A fitted model's guesses for possibly hypothetical materials.

Compound & Symmetry & System & Functional & Remark & Result \\
\hline
TmAgP₂Se₆ & P3̄1c & - & ML-HSE06 & 4f levels left out & predicted E_gap 2.57 eV \\
C3H4EuN4O3 & P21/c & - & ML-r2SCAN+rVV10 & - & bulk modulus K 33.6 GPa \\
GaCd & Pm-3m & - & ML-r2SCAN+rVV10 & - & shear modulus G 9.2 GPa \\
CaMg₄La₂ & P4₂/mnm & (211) face & ML-r²SCAN & - & E_vac − E_F 3.18 eV \\